Surrogate-model predictions for real and hypothetical materials:

When GaHfF7 (P21/c) is calculated with ML-r²SCAN+rVV10, the B0 is 75 GPa. We ran ML-r²SCAN+rVV10 on NbW2CsTe3 (P2_1/m, monoclinic) and found that its B0 is 33.7 GPa.